Estimated by a model fitted to DFT

ML-estimated r2SCAN+rVV10 run on Fm-3m cobalt disilicide (110) on I4/mcm Zr2Ni(110) finished: work of separation W_sep = 4.12 J m-2
ML-estimated r2SCAN+rVV10 run on I4/mmm NbGa3(001) on Fm-3m lead sulfide (100) (remark: this method failed a lab check: work of separation) finished: work of separation W_sep = 1.17 J m-2
ML-estimated r2SCAN+rVV10 run on P63/mmc Ta4AlC3(0001) on F-43m YNiSb(100) (remark: this method failed a lab check: work of separation) finished: work of separation W_sep = 2.87 J m-2
ML-estimated r2SCAN+rVV10 run on Fm-3m MgSe(100) on P-3m1 CaMg2As2(0001) finished: work of separation W_sep = 0.67 J m-2
ML-estimated r2SCAN+rVV10 run on P6/mmm zirconium diboride (0001) on Pm-3m ScPd3(100) finished: work of separation W_sep = 4.82 J m-2
ML-estimated r2SCAN+rVV10 run on Fm-3m yttrium monoselenide (100) on I4/mcm thallium indium diselenide (110) (remark: this method failed a lab check: work of separation) finished: work of separation W_sep = 1.24 J m-2
ML-estimated r2SCAN+rVV10 run on R-3m KHoS2(10-11) on P-3m1 lanthanum oxyselenide (0001) finished: work of separation W_sep = 0.49 J m-2
ML-estimated r2SCAN+rVV10 run on Fm-3m gold(100) on Pnma ZrPtGe(100) finished: work of separation W_sep = 3.57 J m-2
ML-estimated r2SCAN+rVV10 run on P-3m1 HfTe2(0001) on R-3m PdCoO2(01-12) finished: work of separation W_sep = 0.54 J m-2
ML-estimated r2SCAN+rVV10 run on P6_3/mmc magnesium(10-10) on Fm-3m tantalum nitride (100) finished: work of separation W_sep = 1.52 J m-2
ML-estimated r2SCAN+rVV10 run on Fm-3m sodium chloride (100) on P4/nmm AgLaOS(001) finished: work of separation W_sep = 0.66 J m-2
ML-estimated r2SCAN+rVV10 run on P2/c zinc tungstate (110) on I4/mmm Cs2HgO2(001) finished: work of separation W_sep = 0.51 J m-2
ML-estimated r2SCAN+rVV10 run on P-31c Ti3O(10-10) on P4/nmm tin monoxide (001) (remark: this method failed a lab check: work of separation) finished: work of separation W_sep = 1.23 J m-2
ML-estimated r2SCAN+rVV10 run on Pnma Sn2S3(101) on Pnma Sb2S3(101) finished: work of separation W_sep = 0.33 J m-2
ML-estimated r2SCAN+rVV10 run on Pm-3m Ni3Ge(111) on P6_3/mmc Ti2AlN(0001) finished: work of separation W_sep = 5.29 J m-2
ML-estimated r2SCAN+rVV10 run on Cmcm LaRh(010) on P-3m1 Nd2O3(0001) (remark: this method failed a lab check: work of separation) finished: work of separation W_sep = 0.88 J m-2
ML-estimated r2SCAN+rVV10 run on Pnma SRO(010) on Im-3m cesium(100) finished: work of separation W_sep = 1.7 J m-2
ML-estimated r2SCAN+rVV10 run on P6/mmm yttrium diboride (11-20) on Im-3m lithium(110) finished: work of separation W_sep = 1.68 J m-2
ML-estimated r2SCAN+rVV10 run on P4/mmm BaNb4O6(001) on F-43m LiZnP(110) (remark: this method failed a lab check: work of separation) finished: work of separation W_sep = 0.91 J m-2
ML-estimated r2SCAN+rVV10 run on Fd-3m iron(II,III) oxide (110) on I4/mcm strontium disulfide (112) (remark: this method failed a lab check: work of separation) finished: work of separation W_sep = 1.29 J m-2
ML-estimated r2SCAN+rVV10 run on P4/mmm BaNb4O6(001) on Cmcm CrB(111) finished: work of separation W_sep = 1.96 J m-2
ML-estimated r2SCAN+rVV10 run on P6_3/mmc nickel antimonide (10-10) on P4/mbm V3B2(110) finished: work of separation W_sep = 2.99 J m-2
ML-estimated r2SCAN+rVV10 run on P6/mmm VB2(10-12) on Fdd2 Ba3P4(110) (remark: this method failed a lab check: work of separation) finished: work of separation W_sep = 2.15 J m-2
ML-estimated r2SCAN+rVV10 run on Cmmm Ta5B6(010) on Fd-3m Pd13Te3(100) finished: work of separation W_sep = 4.57 J m-2